1. CuFe2(P2O7)F2 [Pmmn], at 300 K: ML-r2SCAN+U isotopically pure lattice thermal conductivity 4.1 W/(m K)
2. LiCd₂AlS₄ [I4̄2m, #121]: ML-r2SCAN+rVV10 mean lattice thermal conductivity with one isotope of each element at 300 K by the Boltzmann equation in r2SCAN 7.0 W/(m K)
3. BaHgSnTe₄ [P4/nbm, #125]: ML-r2SCAN+rVV10 mean lattice thermal conductivity with one isotope of each element at 300 K by the Boltzmann equation in r2SCAN 0.77 W/(m K)
4. ZrSnO₃ [R3̄, #148]: ML-r2SCAN+rVV10 mean lattice thermal conductivity with one isotope of each element at 300 K by the Boltzmann equation in r2SCAN 10.2 W/(m K)
5. MgSiAsP [I2₁2₁2₁, #24]: ML-r²SCAN mean lattice thermal conductivity with one isotope of each element at 300 K by the Boltzmann equation in r2SCAN 18.1 W/(m K)
6. Cd₂In₂S₅ [P3̄m1, #164]: ML-r2SCAN+rVV10 mean lattice thermal conductivity with one isotope of each element at 300 K by the Boltzmann equation in r2SCAN 3.12 W/(m K)
7. Mg₂CoTeO₆ [P3, #143], at 300 kelvin: ML-r2SCAN+U isotopically pure lattice thermal conductivity 8.9 W/(m K)
8. SrCa₃Sn₄O₁₂ [Pm, #6], at 300 kelvin: ML-r²SCAN isotopically pure lattice thermal conductivity 5.0 W/(m K)